Estimates, from a fitted model

Columns: ML-estimated bandgap [eV]; ML-estimated Debye temperature θ_D [K]; ML-estimated elastic modulus [GPa]; ML-estimated bulk modulus [GPa]
CsHoCd0.03Zn0.97Se3: 2.50 179 41.4 27.0
AsErTe<sub>3</sub>: 0.57 180 51 36.4
La6HfNi6Br6O14: 2.87 311 100 79
Gd<sub>0.7</sub>Er<sub>0.3</sub>VO<sub>4</sub> (gadolinium erbium vanadium oxide): 3.62 400 126 126
AlBiSeO<sub>6</sub>: 3.84 450 174 143
Sn0.53Ge0.47Sb2Te4: 0.38 172 47.9 34.0
O7Rb2Zr3: 4.95 445 148 109
In<sub>0.2</sub>Al<sub>0.8</sub>Sb<sub>2</sub>S<sub>4</sub>Cl: 1.88 222 36.9 27.1